crystal & space group & case & theory & remark & result \\
\hline
Ta2VO7 & P1, no. 1 & - & ML-r²SCAN+U & - & modulus of hydrostatic compression 151 GPa \\
Cs2GaAs3S10 & P21/c, no. 14 & - & ML-r²SCAN with spin–orbit coupling & - & linear spin-splitting coefficient for holes 0.0000 eV Å \\
TiN(001)/Hf-ended SrHfO3(101) (orthorhombic perovskite type) stack & - & - & ML-r²SCAN+rVV10 & this method failed a lab check & work of adhesion (lesser of the work of separation and twice the metal surface energy) 1.72 J/m2 \\
Sr2GaAsSe5 & Cmc21 & - & ML-r²SCAN+rVV10 & - & vibrational free energy at 298 K -43 meV atom⁻¹ \\
MgAg2ZnPt & P3m1, no. 156 & - & ML-DFT (r2SCAN) & - & reflectance (λ = 650 nm) 79.0 % \\
In2AsP(001) with a CuAl overlayer & - & - & ML-r²SCAN with HSE06 band edges & this method failed a lab check & φBp 0.86 eV \\
Cs2Sr6Sb5HO & Pc, no. 7 & - & ML-r²SCAN+rVV10 shifted to the HSE06 gap & - & Δn at 589 nm 0.29 \\
Y2MgAu3Cu4 & I-4m2, no. 119 & - & ML-DFT (r2SCAN) & - & Im ε_inter at ħω = 3 eV 8.4 \\
LaNi5Ca2 & Immm, no. 71 & - & ML-DFT (r2SCAN) & - & reflectance (λ = 550 nm) 54.8 % \\
AgGaSeS & I212121, no. 24 & point defect V_{Se}, optimal growth conditions for forming the defect & ML-r²SCAN with HSE06 band edges & further charges may be stable & defect formation energy at the valence band maximum (q = 0) 1.69 eV \\
LaCu6 & Pm-3m, no. 221 & - & ML-DFT (r2SCAN) & - & atomic volume 15.1 A^3/atom \\
tetragonal TiAl(101)/Ga2GeO5(011) (Cmcm) interface & - & - & ML-r²SCAN+rVV10 & - & minimum distance across the interface d_min 1.91 Å \\
potassium germanyl phosphate & Pna21, no. 33 & - & ML-hybrid DFT (HSE06) & - & predicted smallest direct band-gap energy Eg,dir 5.62 eV \\
junction between InSb and InP0.1875As0.8125 on InP(001) & - & - & ML-HSE06 with spin–orbit coupling & - & predicted band gap of InSb 0.108 eV \\
ScTaGaIr2 & I-4m2, no. 119 & - & ML-DFT (r2SCAN) & - & ρ 12.9 g cm⁻³ \\
InCo3Se8 & P63/mmc & - & ML-DFT (r2SCAN) & - & abs(P(EF)) 25.2 % \\